Output of a DFT surrogate for possibly hypothetical materials (not first-principles results)

We ran an ML model of the study of a defect (r2SCAN, against HSE06's band edges) on Ga on Ru's site in SrRuO3 in Pm-3m (remark: further charges may be stable) and found that its defect's formation energy in mid-gap, under the growth that favours it is 0.27 eV.